A fitted model's guesses for materials that may not exist (not calculations).

We ran ML-r2SCAN on Nb5Ga2In (Fmmm) and found that its B0 is 164 GPa.

When ZrTa2Nb3 (P4/mmm) is calculated with ML-r2SCAN, the B0 is 156 GPa.

When CaGe2P2 (R-3m) is calculated with ML-r2SCAN+rVV10, the B0 is 63 GPa.

We ran ML-r2SCAN on Ru2ZrPt (P3221) and found that its B0 is 248 GPa.

We ran ML-r2SCAN on pyrite-type PdSb2 and found that its B0 is 96 GPa.

We ran ML-r2SCAN on YMn2GaSi5Ge2 (I4/mmm) and found that its B0 is 120 GPa.

We ran ML-r2SCAN on HfCrSi2 (Pbam) and found that its B0 is 145 GPa.

When ordered Rb2Te1.5S1.5 (P1) is calculated with ML-r2SCAN+rVV10, the B0 is 17.4 GPa.

When Li3Zr6Cu4Au3 (P1) is calculated with ML-r2SCAN, the B0 is 107 GPa.

We ran ML-r2SCAN on Sn3Hg (P6/mmm) and found that its B0 is 49.0 GPa.

We ran ML-r2SCAN on LuFeAl (Amm2) and found that its B0 is 94 GPa.

We ran ML-PBEsol on Th3PaN4 (C2/m) and found that its B0 is 200 GPa.